- Nb2HfCd3 (R-3m): ML-r²SCAN incompressibility K 119 GPa
- Nd2Ga5Sn (Cmcm): ML-r²SCAN ε_2^inter(2 eV) 28.5
- Mg2Al2O5 (Amm2): ML-r2SCAN shifted to the HSE06 gap photon energy at which the direct absorption coefficient reaches 1 μm⁻¹ 6.05 eV
- TlBr₃ (No. 58): ML-DD-r2SCANH with spin-orbit coupling difference between the lowest direct and fundamental band gaps (E_dir − E_g) in DD-r2SCANH 0.020 eV
- Ba₂ZnI (No. 11): ML-r²SCAN Re ε_r at 633 nm wavelength -1.0
- BaGa₃Al₄ (No. 123): ML-r²SCAN elastic constant C11 112 GPa
- Ni6InO8 (Fm-3m): ML-r²SCAN largest local moment 1.52 μB
- BaY2Nb6F20 (C2/c): ML-DD-r2SCANH with spin-orbit coupling difference between the lowest direct and fundamental band gaps (E_dir − E_g) in DD-r2SCANH 0.001 eV